TaSi–amorphous hafnium silicate interface, with 7 O/nm² at the interface
functional: ML-DFT-r2SCAN
remark: a learned potential made the glass
unrelaxed work of separation: 1.51 J/m²

Pb3Co–amorphous hafnium oxide interface
functional: ML-DFT-r2SCAN
remark: a learned potential made the glass
unrelaxed work of separation: 0.24 J/m²

Zr3Pt–amorphous alumina interface, with 4.5 O/nm² at the interface
functional: ML-DFT-r2SCAN
remark: a learned potential made the glass
unrelaxed work of separation: 3.11 J/m²

Ru3Hf–amorphous zirconia interface
functional: ML-DFT-r2SCAN
remark: a learned potential made the glass
unrelaxed work of separation: 3.05 J/m²

NiPd on amorphous SiO2
functional: ML-DFT-r2SCAN
remark: a learned potential made the glass
unrelaxed work of separation: 0.53 J/m²

Ru3Be–amorphous hafnium oxide interface
functional: ML-DFT-r2SCAN
remark: a learned potential made the glass
unrelaxed work of separation: 2.51 J/m²

Mg3Au–amorphous hafnium oxide interface, with 7 O/nm² at the interface
functional: ML-DFT-r2SCAN
remark: a learned potential made the glass
unrelaxed work of separation: 3.62 J/m²

Ga3Pt–amorphous silica interface
functional: ML-DFT-r2SCAN
remark: a learned potential made the glass
unrelaxed work of separation: 0.14 J/m²

MnMo–amorphous zirconia interface
functional: ML-DFT-r2SCAN
remark: a learned potential made the glass
unrelaxed work of separation: 3.00 J/m²

PtSr–amorphous silica interface
functional: ML-DFT-r2SCAN
remark: a learned potential made the glass
unrelaxed work of separation: 1.69 J/m²

La3Co on amorphous HfO2
functional: ML-DFT-r2SCAN
remark: a learned potential made the glass
unrelaxed work of separation: 2.96 J/m²

RhV–amorphous silica interface
functional: ML-DFT-r2SCAN
remark: a learned potential made the glass
unrelaxed work of separation: 1.23 J/m²

Zr3Pb–amorphous alumina interface
functional: ML-DFT-r2SCAN
remark: a learned potential made the glass
unrelaxed work of separation: 1.55 J/m²

Os3Si–amorphous hafnium silicate interface, with 4.5 O/nm² at the interface
functional: ML-DFT-r2SCAN
remark: a learned potential made the glass
unrelaxed work of separation: 1.34 J/m²

Re3Ir on amorphous HfO2
functional: ML-DFT-r2SCAN
remark: a learned potential made the glass
unrelaxed work of separation: 2.50 J/m²

Mo3Mn–amorphous silica interface
functional: ML-DFT-r2SCAN
remark: a learned potential made the glass
unrelaxed work of separation: 1.78 J/m²

crystalline NiOs–amorphous alumina interface, with 7 O/nm² at the interface
functional: ML-DFT-r2SCAN
remark: a learned potential made the glass
unrelaxed work of separation: 1.45 J/m²

crystalline WTaN2 on amorphous Al2O3 with 2 O/nm² between them
functional: ML-DFT-r2SCAN
remark: a learned potential made the glass
unrelaxed work of separation: 1.55 J/m²

crystalline Ta3WN4–amorphous alumina interface
functional: ML-DFT-r2SCAN
remark: a learned potential made the glass
unrelaxed work of separation: 1.09 J/m²

Ta3Re–amorphous hafnium oxide interface
functional: ML-DFT-r2SCAN
remark: a learned potential made the glass
unrelaxed work of separation: 3.41 J/m²

crystalline Ti3TaC4–amorphous hafnium oxide interface
functional: ML-DFT-r2SCAN
remark: a learned potential made the glass
unrelaxed work of separation: 1.60 J/m²

GaY–amorphous alumina interface, with 2 O/nm² at the interface
functional: ML-DFT-r2SCAN
remark: a learned potential made the glass
unrelaxed work of separation: 3.01 J/m²

tin–amorphous zirconia interface, with 7 O/nm² at the interface
functional: ML-DFT-r2SCAN
remark: a learned potential made the glass
unrelaxed work of separation: 2.76 J/m²

largely disordered Tl3Zr on amorphous SiO2
functional: ML-DFT-r2SCAN
remark: a learned potential made the glass
unrelaxed work of separation: 0.38 J/m²

LuSc–amorphous zirconia interface
functional: ML-DFT-r2SCAN
remark: a learned potential made the glass
unrelaxed work of separation: 5.11 J/m²

crystalline HfYN2 on amorphous HfO2 with 7 O/nm² between them
functional: ML-DFT-r2SCAN
remark: a learned potential made the glass
unrelaxed work of separation: 4.07 J/m²

Ba3Hf–amorphous zirconia interface, with 7 O/nm² at the interface
functional: ML-DFT-r2SCAN
remark: a learned potential made the glass
unrelaxed work of separation: 3.18 J/m²

Pd3Co on amorphous HfO2
functional: ML-DFT-r2SCAN
remark: a learned potential made the glass
unrelaxed work of separation: 1.38 J/m²

CuRe–amorphous silica interface
functional: ML-DFT-r2SCAN
remark: a learned potential made the glass
unrelaxed work of separation: 0.63 J/m²

Pb3Lu–amorphous alumina interface
functional: ML-DFT-r2SCAN
remark: a learned potential made the glass
unrelaxed work of separation: 0.91 J/m²

largely disordered Zn3Zr–amorphous zirconia interface, with 2 O/nm² at the interface
functional: ML-DFT-r2SCAN
remark: a learned potential made the glass
unrelaxed work of separation: 3.52 J/m²

nickel monosilicide–amorphous hafnium silicate interface
functional: ML-DFT-r2SCAN
remark: a learned potential made the glass
unrelaxed work of separation: 0.74 J/m²